Properties predicted by machine learning for materials that may not exist (not calculations):

cubic Fe3Sc2Si3O12 (space group No. 230), v(O)[0] center, oxygen chemical potential at its upper limit
functional: ML-r2SCAN
formation enthalpy: 5.75 eV

tetragonal Na5VWS8 (space group No. 81), Va(S)[0] center, sulfur chemical potential at its upper limit
functional: ML-r²SCAN+rVV10
formation enthalpy: 2.11 eV

monoclinic ordered SnTe0.5Se0.5 (space group No. 4), v(Se)[0] center, selenium chemical potential at its upper limit
functional: ML-r2SCAN
formation enthalpy: 2.18 eV

Pb2IrO6 (space group Pnnm), neutral O vacancy, O-rich
functional: ML-r2SCAN
formation enthalpy: 1.43 eV

Ca3AgAlP2Se2 (space group P2/m), neutral Se vacancy, Se-rich
functional: ML-HSE06
formation enthalpy: 4.35 eV

tetragonal CaRhB (space group No. 129), v(Rh)[0] center, rhodium chemical potential at its upper limit
functional: ML-r2SCAN
formation enthalpy: 3.40 eV

BiF3 (space group Pnma), neutral Bi vacancy, Bi-rich
functional: ML-r2SCAN
formation enthalpy: 10.21 eV

cubic Ti3Ta3N (space group No. 227), v(N)[0] center, nitrogen chemical potential at its upper limit
functional: ML-r2SCAN
formation enthalpy: 4.25 eV

Ti6MoCo5 (space group Cmmm), neutral Ti vacancy, Ti-rich
functional: ML-r2SCAN
formation enthalpy: 2.90 eV

trigonal Li2HfN2 (space group No. 164), v(N)[0] center, nitrogen chemical potential at its upper limit
functional: ML-r2SCAN
formation enthalpy: 4.68 eV

tetragonal Zr2NbPd (space group No. 123), v(Zr)[0] center, zirconium chemical potential at its upper limit
functional: ML-r2SCAN
formation enthalpy: 2.85 eV

tetragonal Y2IrPt3Si4 (space group No. 115), v(Si)[0] center, silicon chemical potential at its upper limit
functional: ML-r2SCAN
formation enthalpy: 1.42 eV